crystal & symmetry & theory & elastic stiffness constant C$_{11}$ [GPa] \\
\hline
Sc$_3$Au$_2$Cu$_2$ & #12 & ML-r2SCAN & 148 \\